Surrogate-model predictions

| crystal | functional | remark | result |
|---|---|---|---|
| TaN (10-10) [P-62m]/BN (0001) [P6<sub>3</sub>/mmc] stack | ML-estimated r2SCAN+rVV10 | this method failed a lab check: work of separation | work per unit area to separate the interface into two free surfaces 0.77 J/m² |
| YZn (100) [Pm-3m]/VRh<sub>3</sub> (100) [Pm-3m] stack | ML-estimated r2SCAN+rVV10 | - | work per unit area to separate the interface into two free surfaces 4.12 J/m² |
| P4/mcc TaTe4(100) on P42/mnm SnO2(110) | ML-estimated r2SCAN+rVV10 | this method failed a lab check: work of separation | work per unit area to separate the interface into two free surfaces 0.61 J/m² |
| CuAu<sub>3</sub> (100) [Pm-3m]/Na (110) [Im-3m] stack | ML-estimated r2SCAN+rVV10 | - | work per unit area to separate the interface into two free surfaces 1.68 J/m² |
| Mo<sub>2</sub>GaC (0001) [P6<sub>3</sub>/mmc]/CuInS<sub>2</sub> (101) [I-42d] stack | ML-estimated r2SCAN+rVV10 | this method failed a lab check: work of separation | work per unit area to separate the interface into two free surfaces 2.88 J/m² |
| W<sub>2</sub>C (010) [Pbcn]/SrSb<sub>2</sub>O<sub>6</sub> (11-20) [P-31m] stack | ML-estimated r2SCAN+rVV10 | this method failed a lab check: work of separation | work per unit area to separate the interface into two free surfaces 3.88 J/m² |
| Mg(0001) on MgTiO3(10−14) (ilmenite structure) | ML-estimated r2SCAN+rVV10 | this method failed a lab check: a work of adhesion's change between two substrates | reversible work per unit area to separate the interface into two free surfaces 0.9 J/m² |
| Ta<sub>4</sub>N<sub>5</sub> (100) [I4/m]/NbN (100) [Fm-3m] stack | ML-estimated r2SCAN+rVV10 | - | work per unit area to separate the interface into two free surfaces 2.36 J/m² |
| Au (111) [Fm-3m]/Ni<sub>2</sub>In<sub>3</sub> (10-10) [P-3m1] stack | ML-estimated r2SCAN+rVV10 | - | work per unit area to separate the interface into two free surfaces 2.43 J/m² |
| Ni (001) in contact with MgAl<sub>2</sub>O<sub>4</sub> (001) | ML-estimated r2SCAN+rVV10 | this method failed a lab check: a work of adhesion's change between two substrates | reversible work per unit area to separate the interface into two free surfaces 1.2 J/m² |
| ScAl<sub>3</sub> (100) [Pm-3m]/CdS (100) [F-43m] stack | ML-estimated r2SCAN+rVV10 | this method failed a lab check: work of separation | work per unit area to separate the interface into two free surfaces 1.81 J/m² |
| Nb<sub>5</sub>Se<sub>4</sub> (100) [I4/m]/Co<sub>2</sub>MnSi (110) [Fm-3m] stack | ML-estimated r2SCAN+rVV10 | - | work per unit area to separate the interface into two free surfaces 1.24 J/m² |